Output of a DFT surrogate for known or invented materials (not simulated directly).

We ran ML-r²SCAN on Gd3CuSnS7 [P6_3] and found that its electron effective mass m* is 1.28 m0.
We ran ML-r²SCAN+rVV10 with HSE06 band edges on a Fm-3m HoAs(100)/P4_12_12 TeO2(101) stack (remark: this method failed a lab check; 4f levels left out) and found that its Schottky barrier to the conduction band is 1.10 eV.
When a substitutional Sb impurity at the Ge site (Sb_{Ge}) in Ge2SeS2 [P-31m] is calculated with ML-r²SCAN+rVV10 with HSE06 band edges (remark: further charges may be stable), the acceptor ionization energy (0/-) is 1.09 eV.
We ran ML-HSE on a substitutional Br impurity at the O site (Br_{O}) in samaria [R-3c] (remark: further charges may be stable; 4f levels left out) and found that its acceptor ionization energy (0/-) is 5.25 eV.
We ran ML-HSE on W2O2(FeO3) [Cmc2_1] and found that its predicted band gap is 1.15 eV.
We ran ML-HSE on Mg3CdNi2Pt3O12 [Pmna] and found that its optical permittivity ε_opt is 4.79.
When the InAlAs (6.25% In)/In0.75Al0.25As0.6875P0.3125 heterojunction, coherently strained to (001)-oriented In0.0625Al0.9375As is calculated with ML-HSE06 + SOC (remark: this method failed a lab check), the valence band offset ΔEv (positive if lower in the second layer) is -0.42 eV.
When P63/mmc Pr(0001) on P63mc CdS(10-10) is calculated with ML-r²SCAN+rVV10 (remark: this method failed a lab check), the W_sep is 1.96 J/m².